Neural-network predictions for possibly hypothetical materials:

ML-r2SCAN predicts that Au5 Ge1 K3 [Imma] has a largest principal plasma frequency of 3.0 eV.

ML-r2SCAN+rVV10 predicts that amorphous 75.3SiO2–12.4P2O5–12.4MgO (mol%) (remark: a learned potential made the glass) has an avg. CN of cations of 4.1.

ML-r2SCAN gives As3 Be2 Sb1 Si2 (100) [C2] (from the bulk band edges) a CBM depth below vacuum of 4.3 eV.

ML-r2SCAN predicts that Pd2 Tm1 Y1 [Fm-3m] has an unscreened Drude plasma energy of 6.6 eV.

ML-r2SCAN and r2SCAN+rVV10 predicts that Mg3 S2 Te1 [P-3m1] has an ωLO,max of 364 1/cm.

ML-r2SCAN predicts that Ca6 Ga2 Sr1 [C2/m] has a second-order elastic constant C33 of 38 GPa.

ML-r2SCAN+rVV10 predicts that Ba3 O1 Si1 [Pnma] (at T = 300 K) has a 4ph percentage of the scattering rate of heat-carrying modes of 12.

ML-r2SCAN+U+rVV10 predicts that Cl6 Cs1 Ge1 V1 [P312] has a max. atomic-sphere spin moment ms of 1.9 Bohr magnetons.

ML-r2SCAN gives Co4 Ga8 Sc1 [I4/mmm] a second-order elastic constant C66 of 64 GPa.

ML-r2SCAN gives Co2 Ge3 Ni1 [P4_2/mnm] a Young modulus of 206 GPa.

ML-r2SCAN predicts that Ca3 Ni2 Zn4 [C2/m] has an absorptive part of the interband relative permittivity at 1 eV of 28.

ML-r2SCAN+U predicts that Co1 Mn1 O10 Te2 W2 [C2] has a bulk modulus of 52 GPa.

ML-r2SCAN gives Ca4 Fe4 Pt6 Sc3 [R-3m] a R at λ = 633 nm of 56 %.

ML-HSE06 gives Tl2W2O7 [P21/c] an optical anisotropy Δn of 0.12.

ML-r2SCAN and HSE06 predicts that Eu5 La3 O12 [I2_12_12_1] has a highest transverse thin-film piezoelectric coefficient e31,f of 0.05 C m⁻².

ML-r2SCAN predicts that Ag6 F12 Rh1 [R-3] has a ρ of 5.9 g/cm³.